# Estimates from a network trained on simulations for possibly hypothetical materials (not first-principles results)

crystal; symmetry; method; predicted band gap [eV]
HgBe4TeSe3; R3m, #160; ML-HSE06 hybrid DFT; 1.0
zinc indium aluminum oxide ZnInAlO4; Cmcm, #63; ML-HSE06 hybrid DFT; 3.3
LaTi3MnIr3Rh2; P23; ML-HSE06 hybrid DFT; 0.0
FeCoCl3F3; R-3, #148; ML-GW (G0W0 from r2SCAN); 2.2